Estimated by a model fitted to DFT

compound, method, remark, result
TaP(101) [I4₁md] grown on PtCoO₂(112̄0) [R3̄m], ML-estimated r2SCAN+rVV10, -, work per unit area to separate the interface into two free surfaces 2.83 J m⁻²
P63/mmc Tm(0001) on I41md NbAs(001), ML-estimated r2SCAN+rVV10, -, work per unit area to separate the interface into two free surfaces 3.65 J m⁻²
Ti₅Te₄(100) [I4/m] grown on Zr₅Te₆(112̄0) [P3̄m1], ML-estimated r2SCAN+rVV10, -, work per unit area to separate the interface into two free surfaces 0.65 J m⁻²
Lu₂Sn₂O₇(110) [Fd3̄m] grown on Gd₂Sn₂O₇(110) [Fd3̄m], ML-estimated r2SCAN+rVV10, -, work per unit area to separate the interface into two free surfaces 2.99 J m⁻²
W(110) on TaB(101) (CrB structure), ML-estimated r2SCAN+rVV10, "this method has passed no lab check, and failed one on pairs that react", reversible work per unit area to separate the interface into two free surfaces 4.78 J m⁻²
PtCoO₂(0001) [R3̄m] grown on BiTaO₄(010) [Pnna], ML-estimated r2SCAN+rVV10, this method failed a lab check: work of separation, work per unit area to separate the interface into two free surfaces 1.7 J m⁻²
LuRh₂(110) [Fd3̄m] grown on ZrS₃(001) [P2₁/m], ML-estimated r2SCAN+rVV10, this method failed a lab check: work of separation, work per unit area to separate the interface into two free surfaces 2.09 J m⁻²
LaNi₂(110) [Fd3̄m] grown on LaRh₂(110) [Fd3̄m], ML-estimated r2SCAN+rVV10, -, work per unit area to separate the interface into two free surfaces 3.71 J m⁻²
TlBiTe₂(0001) [R3̄m] grown on AlP(111)A [F4̄3m], ML-estimated r2SCAN+rVV10, -, work per unit area to separate the interface into two free surfaces 0.34 J m⁻²
Fm-3m YSe(100) on I4/mmm ZrH2(101), ML-estimated r2SCAN+rVV10, -, work per unit area to separate the interface into two free surfaces 1.04 J m⁻²
RuB₂(110) with a Ca(001) overlayer, ML-estimated r2SCAN+rVV10, "this method has passed no lab check, and failed one on pairs that react", reversible work per unit area to separate the interface into two free surfaces 2.46 J m⁻²
LaScO₃(001) with an Al(111) overlayer, ML-estimated r2SCAN+rVV10, this method failed a lab check: a work of adhesion's change between two substrates, reversible work per unit area to separate the interface into two free surfaces 1.28 J m⁻²
Fd-3m Si(110) on Fm-3m KF(100), ML-estimated r2SCAN+rVV10, -, work per unit area to separate the interface into two free surfaces 0.42 J m⁻²
Ti(101̄1) [P6₃/mmc] grown on PrPt₂(100) [Fd3̄m], ML-estimated r2SCAN+rVV10, -, work per unit area to separate the interface into two free surfaces 4.18 J m⁻²
TiSb₂(112) [I4/mcm] grown on CaZn₂P₂(0001) [P3̄m1], ML-estimated r2SCAN+rVV10, this method failed a lab check: work of separation, work per unit area to separate the interface into two free surfaces 0.86 J m⁻²
I4/mmm Bi2O2Te(112) on Fd-3m Ge(100), ML-estimated r2SCAN+rVV10, -, work per unit area to separate the interface into two free surfaces 0.93 J m⁻²
NbP(101) [I4₁md] grown on ZrC(100) [Fm3̄m], ML-estimated r2SCAN+rVV10, -, work per unit area to separate the interface into two free surfaces 2.19 J m⁻²
Pnma Cd2GeAs4(001) on Ia-3 In2O3(100), ML-estimated r2SCAN+rVV10, -, work per unit area to separate the interface into two free surfaces 1.2 J m⁻²
Ta₂N(0001) [P3̄1m] grown on Yb(100) [Fm3̄m], ML-estimated r2SCAN+rVV10, -, work per unit area to separate the interface into two free surfaces 2.78 J m⁻²
HfB₁₂(111) [Fm3̄m] grown on Ga(001) [Cmce], ML-estimated r2SCAN+rVV10, -, work per unit area to separate the interface into two free surfaces 2.41 J m⁻²
CsH(100) [Fm3̄m] grown on Sb₂Te₃(0001) [R3̄m], ML-estimated r2SCAN+rVV10, -, work per unit area to separate the interface into two free surfaces 0.26 J m⁻²
Ge(100) [Fd3̄m] grown on YN(100) [Fm3̄m], ML-estimated r2SCAN+rVV10, -, work per unit area to separate the interface into two free surfaces 1.16 J m⁻²
P41212 Ti5Si4(001) on I41/amd Mg2NF(001), ML-estimated r2SCAN+rVV10, this method failed a lab check: work of separation, work per unit area to separate the interface into two free surfaces 1.63 J m⁻²
Zr₂Si(001) [I4/mcm] grown on Ti₉Se₂(010) [Pbam], ML-estimated r2SCAN+rVV10, -, work per unit area to separate the interface into two free surfaces 3.13 J m⁻²